compound	symmetry	functional	ε″ (interband, 3 eV)
tetragonal Al4 Au3 Ni1 Th2	P$\bar{4}$m2	ML-DFT-r2SCAN	11
tetragonal Al2 Nd1 Si2	I4/mmm	ML-DFT-r2SCAN	20
Ga2SnSb4Pd4	Imm2	ML-DFT-r2SCAN	14
orthorhombic In3 Mg1 Y1	Cmcm	ML-DFT-r2SCAN	16
CaLa2Ag2	Pbca	ML-DFT-r2SCAN	5.6
CaMgGe2Bi	P-3m1	ML-DFT-r2SCAN	18
orthorhombic Sc2 Se1 Sn1	Pmma	ML-DFT-r2SCAN	10
Ba2IrSi2	C2/m	ML-DFT-r2SCAN	10
PtPdAg	P4/nmm	ML-DFT-r2SCAN	10
orthorhombic Al5 Cu1 Mg6	Cmmm	ML-DFT-r2SCAN	9
tetragonal Mo1 Pd3 Ti2	P4/mmm	ML-DFT-r2SCAN	19
rhombohedral Cu1 Ga2 Mg1 Sc4	R$\bar{3}$m	ML-DFT-r2SCAN	12